Compound	Method	Remark	Schottky barrier Φ_n [eV]
monolayer HfS2/Ti3C2Cl2	ML-r2SCAN+rVV10 with HSE06 band edges	this method failed a lab check	0.24
monolayer WSi2N4/NiTe2	ML-r2SCAN+rVV10 with HSE06 band edges	this method failed a lab check	1.59
monolayer antimonene/W (110)	ML-r2SCAN+rVV10 with HSE06 band edges	this method failed a lab check	0.88
monolayer HfSe2/NbSe2	ML-r2SCAN+rVV10 with HSE06 band edges	this method failed a lab check	0.88
monolayer MoTe2 on Hf(0001)	ML-r2SCAN+rVV10 with HSE06 band edges	this method failed a lab check	0.61
monolayer MoTe2/Ni (111)	ML-r2SCAN+rVV10 with HSE06 band edges	this method failed a lab check	0.71
monolayer PbI2/Pt3Sn (111)	ML-r2SCAN+rVV10 with HSE06 band edges	this method failed a lab check	0.56
monolayer WSSe (Se side down) on NiSi2(110)	ML-r2SCAN+rVV10 with HSE06 band edges	this method failed a lab check	1.45